Estimates, from a fitted model

For each compound: ML-estimated Debye temperature [K]; ML-estimated atomic volume Ω [Å³]; ML-estimated thermal conductivity [W m⁻¹ K⁻¹]; ML-estimated CTE [10⁻⁶/K]
LaTlAu | 170 25 9.6 14.9
ZrTaNbTiS | 320 17.6 14.0 7.5
SmBi2 | 160 30 12.5 15.0
KIr2 (Fd-3m) | 210 18.9 15.7 12.3
Ca0.4Sr0.6Pd3P | 230 17.3 14.9 14.6
ZnSe3N | 190 23 1.66 14.8
Sn0.21TePb0.79 | 180 33 1.70 21.0
YSb6P2Ni7 | 320 16.8 17.6 13.0
Pr0.2Dy0.8 | 160 32 8.2 10.4
SmRu3 | 220 17.0 11.3 9.4
CeNi2B2 | 390 12.5 15.5 9.6
Bi8Pt | 110 30 5.9 16.9
ZnNi2Sb2Ru | 290 16.4 16.0 12.4
CsLa2 | 97 54 4.93 22.4
Ho2FeGe2 | 310 19.8 1.92 12.2
Y3Pt4 | 220 20 10.7 11.4